Calculated results with some random noise added

At the approximate DFT-HSE06 level, an Al–Si defect pair (Al_Zn–Si_Zn) in wurtzite zinc oxide in P6_3mc, No. 186 shows a complex binding energy (neutral defects, positive if bound) of -1.63 eV.